These calculated values have been blurred a little, so none is exact.

Checked the approximate r2SCAN+rVV10 work per unit area to separate the interface into two free surfaces for MnTiO3(01-12) on a ZnO(11-20) substrate and got about 2.0 J m-2.
The approximate r2SCAN+rVV10 result for the work per unit area to separate the interface into two free surfaces of P63/mmc Nd(0001) on P4/mmm FePt(001) is 4.16 J m-2.
Q: What is the approximate r2SCAN+rVV10 work per unit area to separate the interface into two free surfaces for Pmmn Cu3Sn(100) on Pm-3m TbMg(111)? A: about 2.3 J m-2.
Modelling La(001) on V-ended V3Si(111) (A15 structure) with approximate r2SCAN+rVV10, one finds that the reversible work per unit area to separate the interface into two free surfaces is 2.9 J m-2.
The predicted work per unit area to separate the interface into two free surfaces for P63/mmc Os(0001) on C2/c Y2SiO5(11-1) (remark: this method failed a lab check: work of separation), using approximate r2SCAN+rVV10, is 1.5 J m-2.
The entry for GeSe(100) on a Sr4P2O(001) substrate records the approximate r2SCAN+rVV10 work per unit area to separate the interface into two free surfaces as 0.7 J m-2.
Modelling I4/mmm MoSi2(001) on Cmcm CaPtO3(011) (remark: this method failed a lab check: work of separation) with approximate r2SCAN+rVV10, one finds that the work per unit area to separate the interface into two free surfaces is about 3.96 J m-2.
This section concerns a film of Ni(111) on anatase-type TiO2(101) (remark: this method failed a lab check: a work of adhesion's change between two substrates), whose reversible work per unit area to separate the interface into two free surfaces in approximate r2SCAN+rVV10 is 0.98 J m-2.
Checked the approximate r2SCAN+rVV10 work per unit area to separate the interface into two free surfaces for cubic HfO2(110) on a Ba3As14(010) substrate and got 0.34 J m-2.
The approximate r2SCAN+rVV10 value of the work per unit area to separate the interface into two free surfaces for Pnnm OsSb2(010) on Fddd Sc2S3(001) is about 0.07 J m-2.
The approximate r2SCAN+rVV10 data give the work per unit area to separate the interface into two free surfaces for polar orthorhombic ZrO2(110) on a BaZnF4(010) substrate as about 1.21 J m-2.
For MgO(100) on a SiC(110) [F-43m] substrate, the approximate r2SCAN+rVV10 work per unit area to separate the interface into two free surfaces is 1.73 J m-2.
The approximate r2SCAN+rVV10 reversible work per unit area to separate the interface into two free surfaces for a film of Pt3Sn(111) on β-gallia-type Ga2O3(010) (remark: this method failed a lab check: a work of adhesion's change between two substrates) is 1.69 J m-2.
This section concerns RhF3(0001) on an As2O5(101) substrate, whose work per unit area to separate the interface into two free surfaces in approximate r2SCAN+rVV10 is about 1.8 J m-2.
For the work per unit area to separate the interface into two free surfaces of PbS(100) on an InGaP2(100) [zincblende (110)] substrate, approximate r2SCAN+rVV10 yields 1.04 J m-2.
The predicted reversible work per unit area to separate the interface into two free surfaces for a film of Fe(110) on PbO(001) (remark: this method failed a lab check: a work of adhesion's change between two substrates), using approximate r2SCAN+rVV10, is about 1.19 J m-2.
The short answer is that the approximate r2SCAN+rVV10 work per unit area to separate the interface into two free surfaces for TiAlN2(001) [rock salt (100)] on a Pr(0001) substrate is about 1.42 J m-2.
Within the approximate r2SCAN+rVV10 approximation, the work per unit area to separate the interface into two free surfaces for LiCl(100) on a Ge(100) substrate takes the value 0.96 J m-2.
